LaBi (100) contact to MgS (100) | ML-r2SCAN+rVV10 with HSE06 band edges (remark: this method failed a lab check) | Ec − EF at the interface 1.42 eV